Neural-network predictions for materials that may not exist (not first-principles results)

Task: estimate the ML-r2SCAN+U result for monoclinic SnNi2Cu2Co2FeO8 [No. 8].
Answer: mh 5 m₀

Task: estimate the ML-r²SCAN result for orthorhombic TlRbF2 [No. 26].
Answer: mh 1.2 m₀

Q: What does ML-r2SCAN+rVV10 give for triclinic CuY2BaRbSb2Cl10 [No. 2]?
A: The mh is 2.0 m₀.

Task: estimate the ML-r2SCAN+rVV10 result for ZnBi4S8 [Cm].
Answer: mh 0.9 m₀

Q: What does ML-r2SCAN+rVV10 give for P2ZrO6F2 [P-3]?
A: The mh is 5 m₀.

Task: estimate the ML-r2SCAN+rVV10 result for monoclinic C14H8N2S2 [No. 14].
Answer: mh 5 m₀

Q: What does ML-r2SCAN+rVV10 give for Cs9GdBi3AuCl22 [R3m]?
A: The mh is 2.8 m₀.

Q: What does ML-r2SCAN+rVV10 give for triclinic B6H12Cl2O4 [No. 2]?
A: The mh is 8 m₀.

Q: What does ML-r2SCAN+rVV10 give for triclinic P10H10Pr4S2 [No. 2]?
A: The mh is 1.2 m₀.

Task: estimate the ML-r²SCAN result for monoclinic NpFeSr2O6 [No. 12].
Answer: mh 5 m₀

Task: estimate the ML-r²SCAN result for rhombohedral NpLa3Na4Se8 [No. 166].
Answer: mh 4 m₀

Q: What does ML-r²SCAN give for rhombohedral RuRb2Te3O12 [No. 166]?
A: The mh is 6 m₀.